C diffusing interstitially in HfSc5C5 [No. 12] (path: the easiest) was studied in ML-r²SCAN on a learned potential's paths, where its migration energy barrier equals 1.3 eV.

Within ML-r²SCAN+rVV10 on a learned potential's paths, S migration by the interstitial mechanism in AgCoS2 [R3m] (path: the easiest) is found to have a migration energy barrier of 0.4 eV.

Within ML-r²SCAN on a learned potential's paths, Ca vacancy (V_{Ca}) diffusion in Ta2Ca2O7 [No. 2] (ion charge: 2, path: the easiest) is found to have a migration energy barrier of 1.4 eV.

Cu diffusing interstitially in AgCu2P6 [No. 14] (ion charge: 2, path: the easiest) was studied in ML-r²SCAN on a learned potential's paths, where its migration energy barrier equals 0.5 eV.

Ru migration by the vacancy mechanism in Ag3Ru3Au2 [R-3m] (path: the easiest) was studied in ML-r²SCAN on a learned potential's paths, where its migration energy barrier equals 1.7 eV.

C vacancy (V_{C}) diffusion in Ru2Sc2C3 [No. 12] (path: the easiest) was studied in ML-r²SCAN on a learned potential's paths, where its migration energy barrier equals 2.3 eV.

Within ML-r²SCAN on a learned potential's paths, Nd diffusing interstitially in NdKP4O12 [No. 4] (ion charge: 3, path: the easiest) is found to have a migration energy barrier of 2.1 eV.

In migration by the vacancy mechanism in Sr3InCrO6 [R-3c] (charge: 2, path: the easiest) was studied in ML-r²SCAN+U on a learned potential's paths, where its migration energy barrier equals 1.9 eV.

Vanadium vacancy (v_{V}) diffusion in VB3 [No. 12] (path: the easiest) was studied in ML-r²SCAN on a learned potential's paths, where its migration energy barrier equals 3.8 eV.

Within ML-r²SCAN on a learned potential's paths, Zn diffusing interstitially in ZnO [No. 216] (ion charge: 2, path: the easiest) is found to have a migration energy barrier of 0.4 eV.

Within ML-r²SCAN on a learned potential's paths, Gd migration by the vacancy mechanism in GdInSe3 [P63cm] (charge: 3, path: the easiest) is found to have a migration energy barrier of 1.6 eV.

Ga vacancy (V_{Ga}) diffusion in Ga4C3 [No. 166] (ion charge: 3, path: the easiest) was studied in ML-r²SCAN on a learned potential's paths, where its migration energy barrier equals 0.8 eV.

Within ML-r²SCAN on a learned potential's paths, O diffusing interstitially in Nb5Ca2O9 [No. 123] (path: the easiest) is found to have a migration energy barrier of 0.6 eV.

Ni diffusing interstitially in rock-salt NiO (ion charge: 2, path: the easiest) was studied in ML-r²SCAN on a learned potential's paths, where its migration energy barrier equals 1.1 eV.

Sr vacancy (V_{Sr}) diffusion in Ti3ZrSr4O12 [No. 12] (ion charge: 2, path: the easiest) was studied in ML-r²SCAN on a learned potential's paths, where its migration energy barrier equals 3.6 eV.

Within ML-r²SCAN+rVV10 on a learned potential's paths, Pb diffusing interstitially in Re2Pb4O [No. 139] (ion charge: 2, path: the easiest) is found to have a migration energy barrier of 0.4 eV.